rhombohedral Co15 La2 Ni2 in R$\bar{3}$m was studied in ML-r²SCAN, where its reflectivity for light of wavelength 633 nm equals 60.7 %.
monoclinic Hf1 N4 Nb1 Sc2 in P2/m was studied in ML-r²SCAN, where its reflectivity for light of wavelength 633 nm equals 75.7 %.
Within ML-r²SCAN, monoclinic Al3 Be2 Cu5 Sc1 Y1 in C2 is found to have a reflectivity for light of wavelength 633 nm of 56.9 %.
Within ML-r²SCAN, rhombohedral N9 Sc2 Y1 in R$\bar{3}$m is found to have a reflectivity for light of wavelength 633 nm of 57.3 %.
orthorhombic Cs3 Pd8 Rh3 in Immm was studied in ML-r²SCAN, where its reflectivity for light of wavelength 633 nm equals 54.0 %.
orthorhombic Ca1 N3 Zr2 in Immm was studied in ML-r²SCAN, where its reflectivity for light of wavelength 633 nm equals 21.3 %.
Within ML-r²SCAN, MnCu3SnPd3 in P4/mmm is found to have a reflectivity for light of wavelength 633 nm of 60.2 %.
monoclinic Bi1 Sc4 Se1 Te2 in P2/m was studied in ML-r2SCAN+rVV10, where its reflectivity for light of wavelength 633 nm equals 32.7 %.